monoclinic Ca<sub>3</sub>I<sub>3</sub>O (C2/m, No. 12) by ML-HSE => estimated energy band gap 1.9 eV
Na(110) on CaMoO4(112) (scheelite structure) by ML-r2SCAN+rVV10 with HSE06 band edges => n-type Schottky barrier height 0.3 eV
amorphous MgSiO<sub>x</sub> (Mg:Si = 58:42) by ML-r2SCAN+rVV10 (remark: a learned potential made the glass) => density 2.8 g/cm3
ZrZn2Ge (P4/mmm), (110) surface by ML-r²SCAN => E<sub>surf</sub> 1.3 J/m2